At the ML-DFT-PBEsol level, the (111) face of monoclinic Cd2GaF7 (space group P2_1/c) shows a surface formation energy of 0.45 J m⁻².
According to ML-r2SCAN+rVV10, Co3Sn4 (space group C2/m) has a shear modulus G of 54 GPa.
At the ML-r2SCAN with HSE06's shift level, Sc–Al–O–N glass (30.4 at.% Sc, 15.7 at.% Al, 23.7 at.% O and 30.2 at.% N) (remark: a learned potential made the glass; this method failed a lab check) shows a predicted optical band gap (Tauc) of 3.52 eV.
At the ML-DFT-r2SCAN level, orthorhombic Cr4SiMoO10 (space group Fmm2) shows a me* of 4.1 m₀.
According to ML-r2SCAN+rVV10, tetragonal Li3In3Sn5 (space group P-42m) has a bulk modulus of 41.5 GPa.
At the ML-DFT-r2SCAN level, Y2Cr2O7 (space group Fd-3m) shows a bulk modulus of 213 GPa.
According to ML-DFT-r2SCAN, a neutral antimony-site vacancy in rhombohedral Al6Si3Sb2 (space group R-3m) (antimony-rich environment) has a ΔEf of 2.40 eV.
According to an ML model of a dielectric-dependent hybrid+SOC, the β-(Al0.75Ga0.25)2O3/β-AlIn0.25Ga0.75O3 interface, coherently strained to (010)-oriented β-Al1.25Ga0.75O3 (remark: this method failed a lab check) has an electron barrier from β-Al1.5Ga0.5O3 into β-AlIn0.25Ga0.75O3 of -1.00 eV.
According to ML-r2SCAN+rVV10, hexagonal RbCdPuS3 (space group P6_3cm) has a me* of 12.6 m₀.
According to ML-DFT-r2SCAN, In21.8Sn8.7Zn7.1Ga2O60.3 glass (remark: a learned potential made the glass) has an εs of 15.4.
At the ML-DFT-r2SCAN level, Ru and Mo on each other's sites in Mo2RuB2 (space group P4/mbm) (charge: 0) shows a total energy change on exchanging the positions of two nearby atoms of 1.07 eV.
At the ML-r2SCAN+rVV10 level, Hf15.5Al14.4La7O63.1 glass (remark: a learned potential made the glass) shows a density ρ of 6.73 g/cm³.
At the ML model of a dielectric-dependent hybrid+SOC level, the β-(Al0.625Ga0.375)2O3/β-Al0.5In0.25Ga1.25O3 interface, coherently strained to (010)-oriented β-Ga2O3 (remark: this method failed a lab check) shows a hole barrier from β-Al1.25Ga0.75O3 into β-Al0.5In0.25Ga1.25O3 of -0.16 eV.
At the ML-DFT-r2SCAN level, a dilute Sb dopant in hexagonal Mo (space group P6_3/mmc) shows a heat of solution with respect to the pure elemental solute of 0.64 eV.
At the ML-DFT-r2SCAN level, orthorhombic Ca5Ni2Ga12 (space group Cmmm) shows a bare plasma frequency ωpl of 3.50 eV.
At the ML-DFT-r2SCAN level, Eu4Hf13N21 (space group P3) shows a shear modulus G of 101 GPa.